Surrogate-model predictions

tetragonal RuO2(110) on top of orthorhombic Cr3C2(001) was studied in surrogate r2SCAN+rVV10, where its work of separation equals 3.84 J m-2.
Pm-3m LaB6(111) on Pnma K2SO4(100) was studied in surrogate r2SCAN+rVV10 (remark: this method failed a lab check: work of separation), where its work of separation equals 0.62 J m-2.